Estimates, from a fitted model

For each compound: ML-estimated Debye θ [kelvin]; ML-estimated mean atomic volume [Å³]; ML-estimated modulus of rigidity [GPa]
LaRhSi 210 21.4 21.1
V0.2Ti0.8 294 16.77 34.2
V0.8Mn0.2 427 13.27 58
P6_3/mmc Zr3.54Nb2Si0.46 244 20.6 42.4
Nb3RhS6 354 17.38 59
SbPtSe2 214 22.2 31.7
As3Cs5Sn 115 40.9 6.6
PrZnSn 277 24.9 42.0